ML-r²SCAN gives CeY6Hf2S5O10 (C2/c, no. 15) a static dielectric constant of 20.0.

ML-r²SCAN gives Ti6CoGe7Mo2W4C12 (P4/mmm, no. 123) a bulk resistivity at room temperature of 34.9 uOhm cm.

ML-RPBE gives a (0001)-oriented Hg3SeTe2 surface (P63/mmc, no. 194) an E_ads(H) from RPBE of 0.80 eV.

ML-r2SCAN+rVV10 gives AlSnAsO4 (Pbam, no. 55) an electron effective mass m* of 0.64 m0.

ML-r2SCAN+rVV10 gives NaYUSe2S2 (C2/m, no. 12) an electron effective mass m* of 4.7 m0.

ML-HSE gives N substituting for S in ZrS3 (P21/m, no. 11) (remark: further charges may be stable) a (−1/0) charge transition level above the VBM of 1.23 eV.

ML-r2SCAN+rVV10 predicts that Na5InS4 (P21/m, no. 11) (remark: without LO-TO splitting) has a highest phonon wavenumber at q = 0 (without LO–TO splitting) of 331 1/cm.

ML-r²SCAN predicts that a (100)-oriented Ti2Sb surface (I41/amd, no. 141) has an electron work function of 3.92 eV.

ML-HSE gives Na21Li22As14P3 (P1, no. 1) a predicted bandgap of 0.95 eV.

ML-r2SCAN+rVV10 gives PtAs2(100) (Pa-3) on top of Si(111) (Fd-3m) (remark: this method failed a lab check) a work per unit area to separate the interface into two free surfaces of 2.44 J m⁻².

ML-r²SCAN gives Zr7MnH6S8 (Fd-3m, no. 227) (remark: without LO-TO splitting) a highest phonon wavenumber at q = 0 (without LO–TO splitting) of 1187 1/cm.

ML-r2SCAN+rVV10 gives two-layer NaNbCl6 (remark: this method failed a lab check) an energy per unit area required to separate the layers of 0.219 J m⁻².

ML-HSE06 with spin-orbit coupling gives Ca3Nb2O8 (C2/m, no. 12) a predicted bandgap of 5.76 eV.

an ML model of the study of adsorption in HSE06+D4 (starting from r2SCAN's structures) gives a (010)-oriented ordered ZnSn0.5Si0.5N2 surface (Pmn21, no. 31) a HSE06-D4 adsorption energy of CO of -0.64 eV.

ML-r²SCAN gives LaPt2ZnCo (I-4m2, no. 119) a bare plasma frequency ω_pl of 3.21 eV.

ML-r2SCAN with HSE06 band edges predicts that TaCr2 on c-BN(110) (remark: this method failed a lab check) has a Φ_Bn of 3.05 eV.

an ML model of a dielectric-dependent hybrid + spin-orbit coupling gives the SrZr0.5Sn0.5O3/KTaO3 heterojunction, (001) orientation, at the in-plane lattice constant of SrTiO3 (remark: this method failed a lab check) a CBO (KTaO3 relative to SrZr0.5Sn0.5O3) of -2.77 eV.

ML-r²SCAN gives a Ti2Pd/β-Ga2O3(001) Schottky junction an interfacial energy of -2.75 J m⁻².

ML-r2SCAN+rVV10 gives Ra3TiSe5 (I4/mcm, no. 140) (temperature: 300 K) a lattice thermal conductivity κ_pure of isotopically pure material of 0.61 W m-1 K-1.

ML-r2SCAN+rVV10 predicts that a (100)-oriented Ba5RhI5 surface (C2/m, no. 12) has an electron work function of 2.76 eV.

ML-r2SCAN+rVV10 predicts that N-terminated Ta2N(11−21) covered by Al3Sc(111) (remark: this method failed a lab check) has a reversible work per unit area to separate the interface into two free surfaces of 2.47 J m⁻².

ML-r2SCAN with HSE06 band edges predicts that Ta on Sn's site in SnO2 (Pbca) (in the growth that favours it most) (remark: further charges may be stable) has a ΔH_f (E_F = E_VBM + E_g/2) of -1.69 eV.

ML-r2SCAN+rVV10 predicts that Au(100)/ML SnSe has an ideal work of separation (unrelaxed) of 1.02 J m⁻².

ML-r2SCAN+rVV10 gives WSi2(110) covered by K(110) (remark: this method failed a lab check) a reversible work per unit area to separate the interface into two free surfaces of 0.97 J m⁻².

ML-r2SCAN with HSE06 band edges gives a PtSi/BP(001) Schottky junction (remark: this method failed a lab check) a Φ_Bn of 1.29 eV.

ML-r²SCAN predicts that a TaAl3/6H-SiC(000-1) Schottky junction has an interfacial energy of 1.75 J m⁻².

ML-r2SCAN+rVV10 predicts that Ta-terminated TaB2(0001) covered by Sn(100) (remark: this method failed a lab check) has a reversible work per unit area to separate the interface into two free surfaces of 3.39 J m⁻².

ML-r²SCAN gives the (211) surface of Na6CuF8 (Fm-3m) a surface energy of 0.56 J m⁻².

ML-r2SCAN+rVV10 with HSE06 band edges gives a film of Ag2O(110) (Pn-3m) on YF3(010) (Pnma) a VBO (Ag2O relative to YF3) of 5.01 eV.

ML-r²SCAN predicts that the (001) surface of Sc2H (C222) has an electron work function of 3.52 eV.

ML-r²SCAN predicts that MnF5Bi (P4/mmm, no. 123) has a G-modulus of 26.4 GPa.

ML-HSE gives a S-on-Zn antisite in ordered Hg0.5Zn0.5S (P-4m2, no. 115) (remark: further charges may be stable) a (0/+1) charge transition level above the VBM of 0.62 eV.